KSr2Nb3O10 (space group P4/mmm) was studied in ML-r2SCAN, where its hole effective mass equals 3.04 m₀. Within ML-r2SCAN, La6Ni3B4O21 (space group P-1) is found to have a hole effective mass of 4.8 m₀. SnTiMoO6 (space group P4_2nm) was studied in ML-r2SCAN+U, where its hole effective mass equals 6.7 m₀. magnesium tellurite (space group Pnma) was studied in ML-r2SCAN+U, where its hole effective mass equals 1.85 m₀. Ni3Te5Pd2F20 (space group Pmn21) was studied in ML-r2SCAN+U, where its hole effective mass equals 8.0 m₀. Al2GeS (space group I-42d) was studied in ML-r2SCAN+rVV10, where its hole effective mass equals 0.79 m₀. Within ML-r2SCAN+rVV10, FrCu2TaTe4 (space group Ama2) is found to have a hole effective mass of 0.85 m₀. Within ML-r2SCAN+rVV10, Ge9H13NO6 (space group P21) is found to have a hole effective mass of 3.3 m₀.